These calculated values have been blurred a little, so none is exact.

Note that the approximate r²SCAN (VASP, relaxed) electron Schottky barrier shift Δφ_Bn for the Al-for-Si substitution in layer 5 of a-Ti₀.₃₃(Si,Ge)0.67/Si₀.₅Ge₀.₅ interface sample 3 (site 1, NN: 2 Ge + 2 Si) is about 1.24 eV.
In the approximate r²SCAN+rVV10 with HSE06 band edges description of the lutetium orthovanadate (110)/platinum dioxide (110) heterojunction, the CBO (LuVO₄ relative to PtO₂) is about 1.05 eV.
As for ErAu on c-BN(001) (remark: this method failed its lab check; 4f levels left out), the p-type barrier height with approximate r²SCAN with HSE06 band edges comes out at 2.5 eV.
For P_Si at the a-Ti₀.₅₀(Si,Ge)0.50/Si₀.₅Ge₀.₅ contact (sample 6, plane 1, site 3, nearest neighbours: 4 Ti, 2 Si), we find the approximate r²SCAN (VASP, relaxed, k points: 4) electron Schottky barrier shift Δφ_Bn to be about 0.04 eV.
The predicted electron Schottky barrier shift Δφ_Bn for B substituting for Si in plane 4 (site 2, 4 Si neighbors) at the a-Ti₀.₅₀Si₀.₅₀/Si interface, sample 10, using approximate r²SCAN (VASP, relaxed, cells: 4, k points: 1), is 0.82 eV.
Approximate r²SCAN+rVV10 with HSE06 band edges VBO (Ca₃Ti₂O₇ relative to Ca₂GeO₄) for the Ca₃Ti₂O₇(100)/calcium orthogermanate (010) heterojunction: 1.2 eV.
Method: approximate HSE06; property: pairing energy (neutral defects, > 0 is attractive); structure: a vacancy–Ca defect pair (V(O)–Ca(Zr)) in monoclinic ZrO₂ (remark: the host may rearrange around Ca_Zr(0)); value: 6.58 eV.
For Ga for Si in the film (site 5, with 7 Ti and 1 Si as neighbours) at a contact of amorphous Ti0.50Si0.50 on Si, sample 9, approximate HSE06 with spin–orbit coupling gives the segregation energy E_seg from the bulk as about -0.97 eV.
Turning to a Σ17(223) iridium grain boundary with hydrogen in interstice 2, carbon in interstice 3, nitrogen replacing the large-volume host atom and phosphorus replacing the small-volume one, the approximate LDA (VASP, on a learned potential's structure, mesh ang: 21, spin orbit: True) per-defect segregation energy amounts to -1.10 eV.
Question: For a tungsten disilicide contact to silicon(001), with interfacial B (remark: this method failed its lab check), what is the n-type barrier height in approximate r²SCAN with HSE06 band edges? Answer: 0.65 eV.
The table lists the approximate r2SCAN binding energy of the solute-vacancy pair (positive when bound) for migration of the Ag(Al)–V(Al) pair in Al as 0.2 eV.
Checked the approximate HSE06 pairing energy ((Si(Al)-Ti(Al)) (q = -1) formed from Si(Al) (q = +1) + Ti(Al) (q = -1) + e⁻, > 0 is attractive) for a Ti–Si defect pair (Ti(Al)–Si(Al)) in AlN and got 0.89 eV.
Here the VBO (AlGaAs₂ relative to Al₅C₃N) for P-4m2 AlGaAs2(112) [zincblende (110)] on P63/mmc Al5C3N(0001) is given by approximate r²SCAN+rVV10 with HSE06 band edges as -0.43 eV.
With the approximate HSE06 functional, the pairing energy (neutral defects, > 0 is attractive) for a Mg–F defect pair (Mg(Zr)–F(O)) in baddeleyite (ZrO₂) works out to about 4.12 eV.
Approximate HSE06 | a H–B defect pair (Hᵢ–B(Si)) in zinc-blende Si₀.₅Ge₀.₅ (F-43m, compositionally ordered alloy) (remark: B_Si–H_i(0) can rearrange into a lower defect; B_Si(-1) can rearrange into a lower defect) | pairing energy (neutral defects, > 0 is attractive) | about 1.94 eV
